compound	symmetry	functional	estimated band gap Eg [eV]
Sr₄AsCu₃	#139	ML-hybrid DFT (HSE06)	0.00
La4Te2H17C19S2N3	P-1	ML-hybrid DFT (HSE06)	2.53